Estimates for ideal, clean interfaces

## NiAl(110)–Ca-terminated CaSnO<sub>3</sub>(010) interface
surrogate r²SCAN+rVV10 results
remark: this method failed a lab check: a work of adhesion's change between two substrates
separation work: 1.1 J m-2

## K(100) (Im-3m)/ZrTe(11-20) (P-6m2) junction
surrogate r²SCAN+rVV10 results
ideal work of separation (W<sub>sep</sub>): 0.61 J m-2

## Ni<sub>2</sub>Ge(100) (Pnma)/Tc(0001) (P6<sub>3</sub>/mmc) junction
surrogate r²SCAN+rVV10 results
ideal work of separation (W<sub>sep</sub>): 3.71 J m-2

## YSi<sub>2</sub>(001) (I4<sub>1</sub>/amd)/LaSF(101) (P4/nmm) junction
surrogate r²SCAN+rVV10 results
remark: this method failed a lab check: work of separation
ideal work of separation (W<sub>sep</sub>): 1 J m-2